{"compound": "tetragonal SrBi2Te4", "space_group": "P4/nbm", "method": "ML-r²SCAN+rVV10", "conduction-band effective mass [m_e]": 0.20}
{"compound": "K6Ba6In5AlP12", "space_group": "P2/c", "method": "ML-r²SCAN+rVV10", "conduction-band effective mass [m_e]": 0.5}
{"compound": "monoclinic BaMnSiSe4", "space_group": "P21/m", "method": "ML-r²SCAN+rVV10", "conduction-band effective mass [m_e]": 1.0}
{"compound": "tetragonal GaGeV8S16", "space_group": "P-4m2", "method": "ML-DFT (r2SCAN)", "conduction-band effective mass [m_e]": 2.6}
{"compound": "rhombohedral Ba8GaCu4B7O24", "space_group": "R3m", "method": "ML-DFT (r2SCAN)", "conduction-band effective mass [m_e]": 13}
{"compound": "rhombohedral Ge6H8CuN10O2", "space_group": "R-3", "method": "ML-r²SCAN+rVV10", "conduction-band effective mass [m_e]": 4}
{"compound": "orthorhombic Pr2UO6", "space_group": "Immm", "method": "ML-DFT (r2SCAN)", "conduction-band effective mass [m_e]": 4}
{"compound": "rhombohedral DyNbBi2SbClO8", "space_group": "R3", "method": "ML-DFT (r2SCAN)", "conduction-band effective mass [m_e]": 0.9}
{"compound": "CsEuVO4", "space_group": "P21/m", "method": "ML-r²SCAN+rVV10", "conduction-band effective mass [m_e]": 2.4}
{"compound": "orthorhombic IrAsSe", "space_group": "Pca21", "method": "ML-DFT (r2SCAN)", "conduction-band effective mass [m_e]": 0.5}
{"compound": "orthorhombic YMnTeO6", "space_group": "Pna21", "method": "ML-r²SCAN+U", "conduction-band effective mass [m_e]": 3}
{"compound": "Ba14Os3Au2O29", "space_group": "R3", "method": "ML-DFT (r2SCAN)", "conduction-band effective mass [m_e]": 4}
{"compound": "GaCrAsO6", "space_group": "P42nm", "method": "ML-r²SCAN+U", "conduction-band effective mass [m_e]": 7}
{"compound": "triclinic Cs2TlCuF8", "space_group": "P-1", "method": "ML-DFT (r2SCAN)", "conduction-band effective mass [m_e]": 13}
{"compound": "orthorhombic NaHg3O(SO4)2Cl", "space_group": "Pnma", "method": "ML-DFT (r2SCAN)", "conduction-band effective mass [m_e]": 0.6}
{"compound": "rhombohedral ordered Mg0.25Cd0.75Br2", "space_group": "R-3m", "method": "ML-r²SCAN+rVV10", "conduction-band effective mass [m_e]": 0.3}
{"compound": "monoclinic RbLiHfSe3", "space_group": "P21/m", "method": "ML-r²SCAN+rVV10", "conduction-band effective mass [m_e]": 0.7}
{"compound": "SrLaCoO4", "space_group": "P212121", "method": "ML-r²SCAN+U", "conduction-band effective mass [m_e]": 17}
{"compound": "tetragonal TaFe5BSb2O16", "space_group": "P-4n2", "method": "ML-r²SCAN+U", "conduction-band effective mass [m_e]": 9}
{"compound": "tetragonal LaTbAg2Te4", "space_group": "P-421m", "method": "ML-r²SCAN+rVV10", "conduction-band effective mass [m_e]": 0.6}
{"compound": "Cs2(SH)(SeH)", "space_group": "P42/m", "method": "ML-DFT (r2SCAN)", "conduction-band effective mass [m_e]": 0.5}
{"compound": "cubic Ba2TiSiS6", "space_group": "Fm-3m", "method": "ML-r²SCAN+rVV10", "conduction-band effective mass [m_e]": 0.3}
{"compound": "tetragonal NaCoPtO4", "space_group": "P4122", "method": "ML-DFT (r2SCAN)", "conduction-band effective mass [m_e]": 2.2}
{"compound": "orthorhombic B4CO4", "space_group": "Cmc21", "method": "ML-DFT (r2SCAN)", "conduction-band effective mass [m_e]": 0.7}